Machine-learning estimates, not calculations

formula & theory & ideal work of separation [J m-2] \\
\hline
Fm$\bar{3}$m Pt (111) with a Pm$\bar{3}$m TaIr$_3$ (100) overlayer & ML-estimated r²SCAN+rVV10 & 5.88 \\
Fm$\bar{3}$m Co$_2$MnAl (100) with a P6/mmm NbAu$_2$ (11$\bar{2}$0) overlayer & ML-estimated r²SCAN+rVV10 & 4.04 \\